Machine-learning estimates, not calculations

rhombohedral Y2C (0001)/orthorhombic PtF4 (010) interface by estimated r2SCAN+rVV10 (remark: this method failed a lab check: work of separation) => work of separation 7.56 J/m²
P2/c YTaO4(001) on Pnnm OsP2(101) by estimated r2SCAN+rVV10 => work of separation 1.02 J/m²
W (100) [Im-3m]/tetragonal RbN3 (001) interface by estimated r2SCAN+rVV10 (remark: this method failed a lab check: work of separation) => work of separation 1.83 J/m²
cubic SnTe (100)/cubic NaCl (100) interface by estimated r2SCAN+rVV10 => work of separation 0.23 J/m²